These calculated values have been blurred a little, so none is exact

{"formula": "corundum (Al2O3)", "case": "Ga_Al-Zn_Al", "xc": "approximate hybrid DFT (HSE06)", "remark": "some electrons of Ga_Al–Zn_Al(-3) may be the host's own", "transition level above valence band (-1/-3) [eV]": 7.89}
{"formula": "w-AlN", "case": "point defect Be_Al", "xc": "approximate hybrid DFT (HSE06)", "transition level above valence band (0/-1) [eV]": 0.98}
{"formula": "wurtzite GaN", "sg": "No. 186", "case": "Fe_Ga-Sn_Ga", "xc": "approximate hybrid DFT (HSE06)", "transition level above valence band (+1/0) [eV]": 1.87}